About these data: all values are estimated by a machine-learned model of the named method and are neither calculated nor measured. Some random noise has been added.

For the interfacial work of separation of Pb(001) on Fe2P-type Pd2Si(10-11) with N at a coverage of 1 ML between them (remark: not checked against measurements), ML-predicted r2SCAN yields 1.3 J/m2.
Result for the Pt(111)/PtCoO2(01-12) (delafossite structure) junction incorporating S impurities at 1.2e15 cm⁻² (remark: not checked against measurements), ML-predicted r2SCAN level, relaxed separation energy per unit area: about 0.94 J/m².
Evaluating the relaxed film-substrate work of separation for an interface holding an amount of Cl equivalent to 1.05 ML between Au(111) and ZrO2(001) (baddeleyite structure) (remark: this method failed a lab check: a work of adhesion's change between two substrates) with ML-predicted r2SCAN+rVV10 gives 0.7 J/m².
In the case of the interface between Bi(0001) and rhombohedral oxyfluoride-type YOF(0001) containing 0.71 ML of H (remark: this method failed a lab check: a work of adhesion's change between two substrates), the work of separation from ML-predicted r2SCAN+rVV10 is 0.4 J/m².
At the ML-predicted r2SCAN+rVV10 level, the relaxed work of separation (cost per unit area of detaching the film, with the impurity on the more favourable face) for Ta(110) deposited over 0.27 ML of H on HfO2(001) (baddeleyite structure) (remark: this method failed a lab check: a work of adhesion's change between two substrates) is about 2.2 J/m².
Next is the AgMg(110)/rhombohedral MoB2-type MoB2(10-14) junction incorporating 12.8 atoms of S per square nanometre (remark: not checked against measurements), where ML-predicted r2SCAN puts the work of separation at 1.0 J/m².
When NiAl(110) on Ta-ended CuAl2-type Ta2B(001) with Mn at 0.46 monolayer coverage trapped beneath the film (remark: not checked against measurements) is treated with ML-predicted r2SCAN, the work of separation (relaxed, with the impurity staying on whichever surface gives the lower energy) is 3.04 J/m2.
System: a layer of Cr(110) on a substrate of CaF2(111) (fluorite structure) with N at 11.8 atoms per nm² sandwiched between them (remark: this method failed a lab check: a work of adhesion's change between two substrates); functional: ML-predicted r2SCAN+rVV10; work of separation after relaxation: about 0.2 J/m².
The relaxed work of separation (impurity left on the energetically preferred surface) for a film of In(101) on VSi-ended V3Si(001) (A15 structure) with O at 1.17 monolayer coverage at the interface (remark: this method has passed no lab check, and failed one on pairs that react), according to ML-predicted r2SCAN+rVV10, is 1.1 J/m2.
The ML-predicted r2SCAN+rVV10 relaxed separation work for Ni(001) deposited over 0.69 ML of C on TiO2-ended cubic perovskite-type BaTiO3(001) (remark: this method failed a lab check: a work of adhesion's change between two substrates) is 1.3 J/m².
Going by ML-predicted r2SCAN, the impurity-modified work of separation for Sn(100) bonded to B-ended ScB2(11-21) (aluminium diboride structure) with Zr at 1.08 monolayer coverage in between (remark: not checked against measurements) should be 2.8 J/m².
The ML-predicted r2SCAN+rVV10 data give the impurity-modified work of separation for the Sn(100)-on-Mo-ended CuAl2-type Mo2B(001) interface carrying C at a coverage of 1/4 ML (remark: this method has passed no lab check, and failed one on pairs that react) as 2.4 J/m².
The ML-predicted r2SCAN+rVV10 prediction for the interfacial work of separation of the Cd(0001)/RhSi(001) (FeSi structure) interface after the addition of 1/4 ML of Cl (remark: this method has passed no lab check, and failed one on pairs that react) is 1.3 J/m2.
Estimated separation energy per unit area (after relaxation, impurity kept on the side that minimizes the energy) for Pd(001)/W-ended W2B(001) (CuAl2 structure) with a sheet density of 9.7e14 C atoms per cm² between film and substrate (remark: this method has passed no lab check, and failed one on pairs that react) (ML-predicted r2SCAN+rVV10): about 4.0 J/m2.
In the case of the CuPd(110)-on-α-cristobalite-type SiO2(111) interface carrying N at a dose of 1.9e14 cm^-2 (remark: not checked against measurements), the relaxed separation work from ML-predicted r2SCAN is 0.49 J/m2.
For the Nb(110)/HfO2(101) (tetragonal zirconia structure) interface with a sheet density of 4.5e14 Cl atoms per cm² (remark: this method failed a lab check: a work of adhesion's change between two substrates), we find the ML-predicted r2SCAN+rVV10 relaxed separation work (lower of the values for leaving the impurity on the film or on the substrate) to be 1.00 J/m².
